Estimates for ideal, clean interfaces

We ran ML-estimated r²SCAN+rVV10 on P6₃/mmc MnBi(101̄0) on Imma BaPbO₃(001) (remark: this method failed a lab check: work of separation) and found that its ideal work of separation (W_sep) is 2.6 J/m^2. When P6₃/mmc Ru(101̄1) on C2/c Ta₂O₅(100) is calculated with ML-estimated r²SCAN+rVV10 (remark: this method failed a lab check: work of separation), the ideal work of separation (W_sep) is 1.6 J/m^2. When Immm Li2PdO2(001) on P21/c Ba2Bi2O5(10-1) is calculated with ML-estimated r²SCAN+rVV10, the ideal work of separation (W_sep) is 0.7 J/m^2. We ran ML-estimated r²SCAN+rVV10 on P4/mmm Ba₂Nb₅O₉(001) on Fm3̄m CaSe(100) (remark: this method failed a lab check: work of separation) and found that its ideal work of separation (W_sep) is 1.4 J/m^2. We ran ML-estimated r²SCAN+rVV10 on Ama2 Sr₂SnS₄(100) on F4̄3m CdS(110) and found that its ideal work of separation (W_sep) is 0.8 J/m^2. When Fd3̄m Bi₂Ru₂O₇(110) on Pca2₁ HfO₂(110) is calculated with ML-estimated r²SCAN+rVV10 (remark: this method failed a lab check: work of separation), the ideal work of separation (W_sep) is 3 J/m^2. We ran ML-estimated r²SCAN+rVV10 on P6₃/mcm Hf₅Ge₃(0001) on R3̄m KNdTe₂(0001) (remark: this method failed a lab check: work of separation) and found that its ideal work of separation (W_sep) is 0.7 J/m^2. When Pm3̄n V₃Sn(110) on P2₁/m Nb₂Se₃(101̄) is calculated with ML-estimated r²SCAN+rVV10, the ideal work of separation (W_sep) is 2.9 J/m^2.